Estimates, from a fitted model

For each compound: ML-estimated atomic volume [Å³/atom]; ML-estimated enthalpy of formation [eV/at.]; ML-estimated thermal conductivity [W/(m K)]; ML-estimated shear modulus [gigapascals]; ML-estimated Debye temperature [K]
MnPtTeO6 | 11.68 -1.25 5.9 61 386
BaSiAs2O8 | 13.42 -2.30 3.56 45.8 423
Gd0.98Ti0.02Fe2Ge2 | 16.64 -0.50 7.7 54 331
Au1 Br4 Li1 | 27.6 -0.71 0.69 6.5 125
B6 Ce12 I17 | 32.4 -1.30 0.96 14.2 149
Ho2 O2 Te1 | 18.84 -3.27 4.19 43.8 275
B1 O7 Ta1 Zn3 | 11.01 -2.38 1.95 47.7 397
Br4 H2 K2 O1 Sn1 (#62) | 25.5 -1.30 0.51 6.9 146
Zr3SiC2 | 14.82 -1.01 27.8 123 595
Rb3GdSi2O7 | 16.94 -2.96 1.47 31.0 334
Co1 F9 H2 O1 Pb3 | 13.58 -2.11 0.79 18.6 225
Cl1 Hg1 I1 (#36) | 34.1 -0.53 0.423 6.0 98.8
Ba8CaSb3Zn4O24 | 14.35 -2.46 1.85 53 363
Cu2H3C4ZrO2Cl | 13.31 -0.65 2.07 14.4 283
BaPtTeO6 | 15.19 -1.62 4.55 39.5 310
Ge0.98Ti0.02S2 | 24.7 -0.45 3.94 14.2 242
H4Yb6TeBr2O2 (Pc) | 18.05 -1.88 1.66 33.8 242
CeSc3B4Se12 (R32) | 22.8 -1.11 1.78 20.2 235
Cs5 Cu21 S23 | 19.65 -0.49 1.99 18.8 233
Cd1 I4 O8 Sb6 | 22.8 -1.14 0.87 15.7 179
Ag1 Hf2 Na1 Se5 (#63) | 23.9 -1.24 0.88 21.2 189
As1 Eu2 I1 | 34.2 -1.69 1.64 20.1 181
Cl1 O4 Tm1 Y2 | 16.21 -3.75 4.13 45.6 374
TePtH6C2Se2F | 14.65 -0.24 1.40 6.9 174
H3C6Cl10O11F3 | 16.62 -0.62 1.37 5.1 194
Ca3Ho6Si3SeS17 | 21.5 -1.90 0.98 31.1 300
Mg6 O13 Sr4 Y2 | 12.93 -3.22 2.95 76 538
SbTeIO3 | 20.7 -1.06 1.22 17.0 190
Cd1 Co4 La1 | 15.99 -0.08 12.5 33.2 254
B3 Na6 O9 Yb1 | 11.89 -2.59 3.02 32.7 449
KAlTe2 | 32.5 -0.96 1.21 12.3 172
In1 Ni4 Si2 (#140) | 12.68 -0.46 17.8 70 380